Machine-learning estimates, not calculations

ML-estimated HSE06 predicts that one N atom in an interstitial position with one Br atom in place of a host Te atom as its nearest neighbour in zinc-blende ZnTe has a binding energy associated with Br_Te(+1) + N_i(0) → Br_Te–N_i(+1) of 0.37 eV.